compound & theory & remark & valence band lineup (first layer measured from the second layer) [eV] \\
\hline
β-Al₁.₂₅Ga₀.₇₅O₃–β-Al₀.₅Ga₁.₅O₃ heterointerface on β-Al₀.₅In₀.₅GaO₃(001) & an ML model of a dielectric-dependent hybrid + SOC & this method failed a lab check & -0.20 \\
KNbO₃–KTa₀.₇₅Nb₀.₂₅O₃ heterointerface on SrTiO₃(001) & an ML model of a dielectric-dependent hybrid + SOC & this method failed a lab check & 0.15 \\
KTa0.5Nb0.5O3/NaTaO3 on KNbO3(001) & an ML model of a dielectric-dependent hybrid + SOC & this method failed a lab check & 0.10 \\
LaScO₃–Sr₀.₅Pb₀.₅SnO₃ heterointerface on KNbO₃(001) & an ML model of a dielectric-dependent hybrid + SOC & this method failed a lab check & -0.47 \\
β-Al1.25Y0.75O3/β-Al0.5Ga1.5O3 on β-In0.25Ga1.75O3(010) & an ML model of a dielectric-dependent hybrid + SOC & this method failed a lab check & -0.17 \\
β-Al0.75In0.25GaO3/β-Al0.75Ga1.25O3 on β-Al0.75In0.5Ga0.75O3(−201) & an ML model of a dielectric-dependent hybrid + SOC & this method failed a lab check & 0.11 \\
NaTaO₃–KNbO₃ heterointerface on PbSnO₃(001) & an ML model of a dielectric-dependent hybrid + SOC & this method failed a lab check & -0.21 \\
LaScO₃–La₀.₅Y₀.₅ScO₃ heterointerface on SrZr₀.₂₅Hf₀.₇₅O₃(001) & an ML model of a dielectric-dependent hybrid + SOC & this method failed a lab check & -0.02 \\